Learned estimates of DFT results

Formula	Symmetry	Method	Color coordinate L*
MnIrPtGa	Pmmm	ML-r²SCAN	78.0